Estimates, from a fitted model

Key facts about K<sub>0.5</sub>Cs<sub>0.5</sub>I
• ML-estimated temperature of fusion: 831 K

Key facts about MnF4
• ML-estimated index of refraction: 1.68

Key facts about TlBr<sub>3</sub>
• ML-estimated bulk modulus: 21.5 GPa

Key facts about Tl<sub>7</sub>Mo<sub>3</sub>
• ML-estimated Debye temperature: 190 kelvin

Key facts about Zr<sub>3</sub>Bi<sub>4</sub>Ni<sub>3</sub>
• ML-estimated thermal conductivity: 3.0 W/(m K)

Key facts about KSrSiO<sub>3</sub>F
• ML-estimated highest phonon frequency: 139 meV

Key facts about Sr2V2Te2O11
• ML-estimated band-gap energy: 2.79 eV

Key facts about Pr<sub>4</sub>S<sub>3</sub>NF<sub>3</sub>
• ML-estimated index of refraction: 2.31

Key facts about In<sub>4</sub>HgTeAs<sub>4</sub> (space group R3m)
• ML-estimated band-gap energy: 0.41 eV

Key facts about Mn<sub>2.1</sub>In<sub>0.9</sub>O<sub>4</sub>
• ML-estimated bulk modulus: 167 GPa

Key facts about Y(KSb)<sub>3</sub>
• ML-estimated band-gap energy: 0.47 eV

Key facts about TiC<sub>2</sub>
• ML-estimated Young modulus: 328 GPa